Approximate values from a learned model for materials that may not exist:

With ML-r²SCAN, we obtain for Cs2RhCl2F4 (I4/mmm) a bulk modulus of 16 GPa.